Estimated by a model fitted to DFT

Compound  Symmetry  System  Theory  Result
silicon-I  -  Ag–Ag defect pair (Ag_{Si}–Ag_{Si})  ML-HSE  complex binding energy (isolated defects minus complex) for Ag_{Si}[1−] + Ag_{Si}[1−] -> (Ag_{Si}–Ag_{Si})[2−] 1.55 eV
monoclinic ZrO2  P21/c  Ti on Zr's site next to Zn on Zr's site  ML-estimated HSE  complex binding energy (isolated defects minus complex) for neutral pair from neutral constituents 0.35 eV